Estimates from a network trained on simulations for real and hypothetical materials.

| compound | symmetry | functional | E_form [eV per atom] |
|---|---|---|---|
| monoclinic Au3Cu4Pd | C2/m, no. 12 | ML-r2SCAN | -0.1 |
| orthorhombic InNa3As2 | Cmcm, no. 63 | ML-r2SCAN+rVV10 | -0.5 |